At the ML-r2SCAN+rVV10 level, a-Ge0.22As0.15Te0.63 (remark: a learned potential made the glass) shows a mass density ρ_m of 5.3 g cm⁻³.
At the ML-r2SCAN meta-GGA level, orthorhombic ErPtGe in Pmm2, #25 shows a Drude plasma frequency of 4.1 eV.
According to ML-r2SCAN+rVV10 with HSE06 band edges, Li on Sr's site in SrLaSbTe in R3m (remark: further charges may be stable) has an acceptor level (0/-1) above E_v of 0.0 eV.
At the ML-r2SCANh level, the neutral point defect V_O in monoclinic KAu3Hf2O6 in C2/m, #12 (O-rich growth conditions) shows a defect formation enthalpy ΔH_f of 4.1 eV.
At the ML-r2SCAN+rVV10 level, amorphous Zn33Ga33Sn20Si14 oxide (remark: a learned potential made the glass) shows a mass density ρ_m of 5.2 g cm⁻³.
According to ML-r2SCAN meta-GGA, orthorhombic Ta4Mo3Ir in Pmmm, #47 has a room-temperature resistivity of 10 μΩ-cm.
According to ML-HSE06 + spin-orbit coupling, Al0.1875Ga0.8125As0.875P0.125/InAlP (6.25% In) (substrate: ZnS(110)) (remark: this method failed a lab check) has a VBO (first layer − the second layer) of 1.1 eV.
At the ML-r2SCAN meta-GGA level, RbH2AsO4 in Fdd2 shows a total (electronic + ionic) dielectric constant of 5.7.
According to ML-r2SCAN meta-GGA, monoclinic TbZrO3At in C2/m, #12 has a direction-averaged phonon thermal conductivity of the isotopically pure crystal at room temperature from the Boltzmann transport equation with r2SCAN of 4 W/mK.
At the ML-r2SCAN meta-GGA level, rhombohedral Ba3La4CdO10 in R-3m, #166 (calculated at 300 K) shows a κ_lat without phonon-isotope scattering of 1.8 W/mK.
According to ML-r2SCAN meta-GGA, Y2Pd4In3 in Cmce has a Drude plasma frequency of 3.4 eV.
According to ML-r2SCAN+rVV10, orthorhombic RbPt3In5Ga in Pmmn, #59 has an estimated band gap of 0.0 eV.
According to ML-r2SCAN meta-GGA, orthorhombic Au2In in Cmc21, #36 has a B_0 of 107 GPa.
At the ML-r2SCAN on a learned potential's paths level, Ga vacancy diffusion in monoclinic Ba5Ga6O14 in P21/c, #14 (ion charge: 2, path: the easiest) shows a migration energy of 1.6 eV.
At the ML-r2SCAN+rVV10 level, orthorhombic Pd7RhIn2Al2 in Pmm2, #25 shows a G of 54 GPa.
At the ML-r2SCAN meta-GGA level, the (001) face of monoclinic TaS3 in P21/m, #11 shows a surface energy γ of 0.1 J/m².
At the ML-r2SCAN+rVV10 level, a-Ge–As–Se (10 at.% Ge, 20 at.% As and 70 at.% Se) (remark: a learned potential made the glass) shows a mass density ρ_m of 4.3 g cm⁻³.
According to ML-r2SCAN meta-GGA, Sc3U2In5Sn5 in P63/mmc has an estimated band gap of 0.0 eV.
According to ML-r2SCAN meta-GGA, orthorhombic BeGaAl2GeN5 in C2221, #20 has a B_0 of 206 GPa.
At the ML-r2SCAN meta-GGA level, NaLa3Mg6In2CoS15 in P4mm shows an ion-clamped dielectric constant of 5.6.
According to ML-r2SCAN meta-GGA, orthorhombic CaEr2S4 in Pnma, #62 has an average electron effective mass of 0.5 m₀.
According to ML-r2SCAN+rVV10, a stack of two LuOI monolayers (remark: this method failed a lab check) has a reversible work of separation per unit interface area of 0.26 J/m².
At the ML-r2SCAN meta-GGA level, Mg7ZrCoRu3Pt2 in P1 shows an estimated band gap of 0.0 eV.
At the ML-r2SCAN meta-GGA level, cubic LiGaSn in F-43m, #216 shows an estimated band gap of 0.0 eV.
According to ML-HSE06 hybrid DFT, orthorhombic Ba3Bi4PdPt in Imm2, #44 has an estimated band gap of 0.0 eV.
At the ML-r2SCAN+rVV10 level, HgSn9Se18 in R-3m shows an estimated band gap of 0.0 eV.
At the ML-r2SCAN meta-GGA level, orthorhombic CaAgZn10 in Pmmm, #47 shows a Drude plasma frequency of 5.8 eV.
According to ML-LAK, GeSiP2 in I-42d has an estimated band gap of 0.8 eV.
According to ML-r2SCAN meta-GGA, the (100) surface of LiInS2 in Pna21 (from the bulk band edges) has an ionization potential of 6.8 eV.
At the ML-r2SCAN+rVV10 with HSE06 band edges level, the Mg2GeO4(110)/BaZrN2(001) interface shows a VBO (film − the substrate) of -3.8 eV.
According to ML-r2SCAN+D3, a-Sb0.27Se0.73 (remark: a learned potential made the glass) has a ΔE_f of -0.1 eV per atom.
At the ML-HSE06 + spin-orbit coupling level, InGaAs (43.75% In)/Al0.5Ga0.5As0.75P0.25 (substrate: GaAs(001)) (remark: this method failed a lab check) shows a CBO (second layer − the first layer) of 0.6 eV.